Throughout this document, values are a machine-learned model's estimates of what the named functional would produce, not calculations or measurements. Some random noise has been added.

Method: surrogate r2SCAN+rVV10; property: relaxed separation work (lower of the values for leaving the impurity on the film or on the substrate); structure: the Ca(111)/N-ended Ta$_2$N(11-21) (ε-Fe2N type) interface with 9.8 atoms of fluorine per square nanometre (remark: this method has passed no lab check, and failed one on pairs that react); value: 1.77 J m-2.
Density functional theory with surrogate DFT (r2SCAN) puts the interface segregation energy for substitutional aluminum on the Si site at the interface between Rh$_3$Se$_8$ and Si(001) (remark: an idealized interface) at -2.0 eV.
If surrogate hybrid DFT (HSE06) is used for a Zn–C defect pair (Zn_{Ge}–Cᵢ) in diamond-cubic Ge (Fd3̄m, cubic), the resulting E_bind (neutral defects, positive = bound) is 1.5 eV.
Result for a pair made of the Cu interstitial and a substitutional Sr dopant (Cu_i–Sr_Ge) in α-germanium, surrogate hybrid DFT (HSE06) level, pair binding energy (energy released on pairing) for neutral defects: 1.90 eV.
What does surrogate hybrid DFT (HSE06) give for the E_bind (neutral pair from neutral constituents, positive if bound) of Li replacing Si adjacent to Ni replacing Ge in zinc-blende SiGe (chemically ordered alloy)? 1.3 eV.
According to surrogate DFT (r2SCAN), the energy of segregation (dopant at the optimal interface site minus dopant in the semiconductor) for one tantalum atom in an interstitial position at the Pt$_2$Si (ThH2 type)/SiGe(110) interface (remark: an idealized interface) equals -2.5 eV.
If surrogate DFT (r2SCAN) is used for interstitial carbon at the La (fcc)/Ge(001) interface (remark: an idealized interface), the resulting interfacial segregation energy (energy at the preferred interface site, taking the semiconductor interior as zero) is about -4.2 eV.
With exchange and correlation described by surrogate hybrid DFT (HSE06), the E_bind (isolated defects minus complex) for neutral defects for Se on Ge's site next to interstitial Hf in zinc-blende SiGe (F-43m, an ordered alloy) is 1.4 eV.
